# Predictions of a model fitted to DFT for real and hypothetical materials (not simulated directly)

According to ML-HSE06 hybrid DFT, TaSiSbO7 (space group P-1) has an estimated energy gap of 4.76 eV.
According to ML-HSE06 hybrid DFT, Pd2WSi (space group Fm-3m) has an estimated energy gap of 0.00 eV.
At the ML-HSE06 hybrid DFT level, Cs3La3Ni2H3I13 (space group I4/mmm) shows an estimated energy gap of 2.67 eV.
At the ML-HSE06 hybrid DFT level, CsAu3S2 (space group P-3m1) shows an estimated energy gap of 2.62 eV.
At the ML-DD-r2SCANH with spin-orbit coupling level, Ga2TeS2 (space group I41md) shows an estimated energy gap of 3.45 eV.
At the ML-GW (G0W0@r2SCAN) level, Cu3Mn3O8 (space group Pm) shows an estimated energy gap of 0.47 eV.
At the ML-HSE06 hybrid DFT level, Rb6YScBi4Te12 (space group Ibam) shows an estimated energy gap of 1.76 eV.
According to ML-HSE06 hybrid DFT, Ag2HgSnS4 (space group Pc) has an estimated energy gap of 1.25 eV.
At the ML-HSE06 hybrid DFT level, Sc12SiN12 (space group I4mm) shows an estimated energy gap of 0.00 eV.
According to ML-HSE06 hybrid DFT, Ru2WO2N3 (space group Cmcm) has an estimated energy gap of 0.00 eV.
According to ML-HSE06 hybrid DFT, CsHoO2 (space group R-3m) (remark: 4f levels left out) has an estimated energy gap of 4.22 eV.
According to ML-HSE06 hybrid DFT, Na3RbTi2Se6 (space group Cmc21) has an estimated energy gap of 1.85 eV.
According to ML-HSE06 hybrid DFT, RbInSnSe4 (space group Imma) has an estimated energy gap of 1.19 eV.
At the ML-HSE06 hybrid DFT level, Rb3TlCe3S8 (space group R-3m) shows an estimated energy gap of 0.72 eV.
According to ML-HSE06 hybrid DFT, GeV3O9 (space group P-1) has an estimated energy gap of 2.26 eV.
At the ML-HSE06 hybrid DFT level, Ag2MoWF9 (space group P21/m) shows an estimated energy gap of 1.65 eV.
According to ML-HSE06 hybrid DFT, SrCaY2Te4 (space group P2/m) has an estimated energy gap of 0.00 eV.
At the ML-DD-RSH-CAM with spin-orbit coupling level, TlScP2Se6 (space group P21) shows an estimated energy gap of 2.40 eV.
According to ML-HSE06 hybrid DFT, elpasolite Rb2NaSmF6 (remark: 4f levels left out) has an estimated energy gap of 8.80 eV.
According to ML-HSE06 hybrid DFT, BiSeBr (space group P3m1) has an estimated energy gap of 1.83 eV.
At the ML-HSE06 hybrid DFT level, Si3PH6 (space group C2) shows an estimated energy gap of 4.07 eV.
At the ML-HSE06 hybrid DFT level, C7Ba3Br2NaO6 (space group P3121) shows an estimated energy gap of 2.13 eV.
At the ML-HSE06 hybrid DFT level, Lu3Sb5O12 (space group I-43m) shows an estimated energy gap of 4.29 eV.
At the ML-HSE06 hybrid DFT level, Hg3PdZrSe2S4 (space group Cc) shows an estimated energy gap of 1.46 eV.